amorphous Sb27Si16As16Se41
functional: ML-r²SCAN+D3
remark: a learned potential made the glass
predicted electronic gap not counting tail states: 1.5 eV

carbon in P6₃/mmc, #194, dilute-limit In incorporation
functional: ML-r²SCAN+rVV10
enthalpy of dissolution of the solute from its elemental form: 7.6 eV